Surrogate-model predictions

When migration of the Bi_Si–Vac_Si pair in 4H-SiC (neutral) is calculated with ML-DFT (r2SCAN), the migration barrier is 5.18 eV.